Surrogate-model predictions

Within ML-r2SCAN+rVV10, C2/m Ti8Se3(001) on P4/mmm NbIr(101) is found to have a W_sep of 3.6 J m⁻².

Within ML-r2SCAN+rVV10, β-Zr2N2S(0001) grown on hexagonal MnTe(0001) is found to have a W_sep of 0.36 J m⁻².

cubic K2PtCl6(111) grown on tetragonal LaOF(101) was studied in ML-r2SCAN+rVV10, where its W_sep equals 0.6 J m⁻².

Within ML-r2SCAN+rVV10, Fm-3m LuS(100) on Pm-3m HfIr3(100) is found to have a W_sep of 3.8 J m⁻².

Pt3Sn(111) on SnO2-ended BaSnO3(001) was studied in ML-r2SCAN+rVV10 (remark: this method failed a lab check: a work of adhesion's change between two substrates), where its W_sep equals 1.6 J m⁻².

fcc Co(111) grown on fcc Pt(110) was studied in ML-r2SCAN+rVV10, where its W_sep equals 4.19 J m⁻².

Within ML-r2SCAN+rVV10, CoAl(110) on Zr-ended SrZrO3(101) (remark: this method failed a lab check: a work of adhesion's change between two substrates) is found to have a W_sep of 1.68 J m⁻².

anti-ThCr2Si2-type Gd2BiO2(103) grown on CsCl-type NdCd(110) was studied in ML-r2SCAN+rVV10, where its W_sep equals 1.53 J m⁻².

TiN(001) on ZnO(11−20) was studied in ML-r2SCAN+rVV10 (remark: this method failed a lab check: a work of adhesion's change between two substrates), where its W_sep equals 1.12 J m⁻².

P63/mmc TaS2(0001) on R-3m Ba2NF(01-12) was studied in ML-r2SCAN+rVV10 (remark: this method failed a lab check: work of separation), where its W_sep equals 1.01 J m⁻².

Within ML-r2SCAN+rVV10, tetragonal FeGa3(101) grown on cubic KHgF3(110) is found to have a W_sep of 2.26 J m⁻².

Within ML-r2SCAN+rVV10, Fm-3m Fe3Al(110) on I4/mcm Mo5Si3(110) is found to have a W_sep of 4.62 J m⁻².